{"compound": "Rh₃CuB", "space_group": "No. 71", "method": "ML-r2SCAN", "mean sound speed [km/s]": 3.1}
{"compound": "Y₆GaAl", "space_group": "No. 139", "method": "ML-r2SCAN", "width of hyperbolic range [eV]": 0.00}
{"compound": "RbNbCl₃", "space_group": "No. 194", "system": "T = 300 K", "method": "ML-r²SCAN+U+rVV10", "lattice thermal conductivity (c) [W/(m K)]": 2.1}
{"compound": "K₂RbBi₂Cl₉", "space_group": "No. 167", "method": "ML-r²SCAN+rVV10 and r²SCAN", "total infrared intensity [km/mol]": 2558}
{"compound": "Ag2ScAlTe4", "space_group": "I-4", "method": "ML-r2SCAN", "transverse sound speed [km/s]": 1.4}
{"compound": "Sr₂CuAu₇", "space_group": "No. 115", "method": "ML-r2SCAN", "wavelength (dip in reflectance) [nm]": 473}
{"compound": "La₂PtNi₂", "space_group": "No. 12", "method": "ML-r2SCAN", "interband ε2 (1.25 eV)": 27}
{"compound": "BaAlO₃", "space_group": "No. 12", "method": "ML-r2SCAN", "longitudinal sound speed [km/s]": 5.3}
{"compound": "Ba₂CaCu₂", "space_group": "No. 12", "method": "ML-r2SCAN", "elastic constant (C66) [GPa]": 10}
{"compound": "In₃Ge₂Te₃Se₈", "space_group": "No. 4", "method": "ML-r²SCAN+rVV10", "estimated band gap with spin-orbit coupling [eV]": 0.3}
{"compound": "MgSnI₄", "space_group": "No. 12", "method": "ML-r²SCAN+rVV10 shifted to the HSE06 gap", "birefringence at 589 nm": 0.17}
{"compound": "Ca2MgMoO6", "space_group": "P21/c", "method": "ML-r²SCAN+U and HSE06", "reflectance below the gap": 0.12}